# Estimates from a network trained on simulations (not first-principles results)

| crystal | theory | unrelaxed work of separation [J/m²] |
|---|---|---|
| monolayer ZrSe2 on As(0001) | ML-r2SCAN+rVV10 | 0.3 |